ML estimates for possibly hypothetical materials (not calculations)

ML-r2SCAN+rVV10 gives amorphous Nb67Hf33 oxide (remark: a learned potential made the glass) a density ρ of 5.65 g/cm^3. ML-r2SCAN predicts that Sr₄SnMo₃O₁₄ (strontium tin molybdenum oxide) in C222₁, no. 20 has an isotopically pure average lattice thermal conductivity at 300 K (r2SCAN, BTE) of 1.19 W/mK.